Surrogate-model predictions for possibly hypothetical materials (not first-principles results)

Formula  Symmetry  Functional  Volume [Å³/atom]
rhombohedral Sr9Co4Au2  R-3, #148  ML-GGA-PBEsol  31
Ba3GaAl5Si2O16  P1  ML-r²SCAN  14
Y6Al2Sn  Immm  ML-r²SCAN  28
triclinic Be8BVO6N4  P1, #1  ML-r²SCAN+rVV10  7.7